Surrogate-model predictions

When zinc-vacancy-assisted migration of zinc-site arsenic in zinc-blende ZnSe (-1 charge state) is calculated with surrogate hybrid DFT (HSE06), the migration barrier is 1.8 eV.

We ran ML-predicted DFT (r2SCAN) on Mn migration by the interstitial mechanism in GaN (P63mc) (wurtzite, charge +1) and found that its migration barrier is 1.02 eV.

We ran estimated hybrid DFT (HSE06) on diffusion of interstitial aluminum in diamond-cubic carbon (neutral) and found that its migration barrier is 1.59 eV.

When diffusion of interstitial bromine in rutile tin dioxide (+1 charge state) is calculated with surrogate DFT (r2SCAN), the migration barrier is 0.51 eV.

When Mn migration by the vacancy mechanism in SiC (P63mc) (4H, on Si's site, paired with a vacancy of Si, charge +1) is calculated with ML-predicted DFT (r2SCAN), the migration barrier is 5.55 eV.

When titanium-vacancy-assisted migration of titanium-site zinc in anatase titanium dioxide (-6 charge state) is calculated with estimated hybrid DFT (HSE06), the migration barrier is 2.07 eV.

When silicon-vacancy-assisted migration of silicon-site manganese in fluorite-type cobalt disilicide is calculated with surrogate DFT (r2SCAN), the migration barrier is 1.84 eV.

We ran surrogate hybrid DFT (HSE06) on diffusion of interstitial nitrogen in bixbyite yttrium oxide (+1 charge state) and found that its migration barrier is 1.87 eV.